Rough figures, taken from calculations and perturbed at random

At the approximate HSE06 level, the complex formed by a tin atom occupying a gallium lattice site and an iron atom occupying a gallium lattice site in wurtzite gallium mononitride in P6_3mc, hexagonal shows an Eb (Fe_Ga⁰ + Sn_Ga⁺ ⇌ (Fe_Ga-Sn_Ga)⁺, > 0 is attractive) of 0.28 eV.
At the approximate HSE06 level, Al on Si's site next to a vacancy of O in ZrSiO4 in I41/amd shows a (+/0) donor level above the valence band of 3.63 eV.
According to approximate HSE06, Ga on As's site next to a vacancy of As in zinc-blende GaAs in F-43m (remark: Ga_As–v_As can rearrange into a lower defect; v_As can rearrange into a lower defect) has an Eb (Ga_As²⁻ + v_As⁺ ⇌ (Ga_As-v_As)⁻, > 0 is attractive) of 0.95 eV.
At the approximate HSE06 level, the complex formed by a rhenium atom occupying a molybdenum lattice site and a chlorine atom occupying a sulfur lattice site in 2H-moly disulfide in P6_3/mmc, hexagonal (remark: the donor level of Re_Mo is probably too deep) shows an Eb (Cl_S⁰ + Re_Mo⁺ ⇌ (Cl_S-Re_Mo)⁺, > 0 is attractive) of 0.14 eV.
According to approximate HSE06, the complex formed by a hydrogen interstitial defect and an antimony atom occupying a tin lattice site in rutile tin(IV) oxide has an Eb (Fermi energy at the valence band edge, > 0 is attractive) of -0.36 eV.
According to approximate HSE06, the complex formed by a hydrogen interstitial defect and a magnesium atom occupying a silicon lattice site in quartz (silicon(IV) oxide) in P3_221, trigonal (remark: the host may rearrange around Mg_Si(0)) has an Eb (neutral pair from neutral constituents, > 0 is attractive) of 5.65 eV.
At the approximate HSE06 level, a magnesium atom occupying a hafnium lattice site in monoclinic hafnium(IV) oxide in P2_1/c, monoclinic (remark: the host may rearrange around Mg_Hf(+1)) shows a (+/0) donor level above the valence band of 0.64 eV.
According to approximate HSE06, the complex formed by a nitrogen atom occupying an oxygen lattice site and a gallium atom occupying an aluminum lattice site in α-aluminum(III) oxide in R-3c, rhombohedral has an Eb (Ga_Al⁰ + N_O⁺ ⇌ (Ga_Al-N_O)⁺, > 0 is attractive) of 0.23 eV.
According to approximate HSE06, hafnium diffusing interstitially in monoclinic zirconium(IV) oxide (charge state +4) has an Em along [1 0 0] of 1.69 eV.
According to approximate HSE06, Si vacancy in zinc-blende SiGe in F-43m (an ordered alloy) has a (+/0) donor level above the valence band of -0.06 eV.
According to approximate HSE06, nitrogen diffusing interstitially in zinc blende ZnSe (charge state +1, unpaired electrons: 2) (remark: If the spin changes on the way, to 0 unpaired electrons, the barrier in r2SCAN could be as low as 0.99 eV; If the spin changes on the way, to 0 unpaired electrons, the barrier in HSE06 could be as low as 1.06 eV; In r2SCAN, in the smaller cell, this record's own spin lies at only 0.99 eV at the highest saddle of the path with 0 unpaired electrons) has a barrier to long-range migration in three dimensions of 1.07 eV.
At the approximate HSE06 level, the complex formed by a missing tungsten atom and a molybdenum atom occupying a tungsten lattice site in 2H-tungsten(IV) selenide shows a (2−/3−) triple acceptor level above the valence band of 1.59 eV.